Approximate values from a learned model.

Crystal	Space group	System	Theory	Ionization energy [eV]
MgBeHfO4	Pnma, no. 62	(112) facet	ML-r2SCAN meta-GGA	6.57
NaGaS2	P3m1	(01-11) surface, from the bulk band edges	ML-r2SCAN meta-GGA	5.15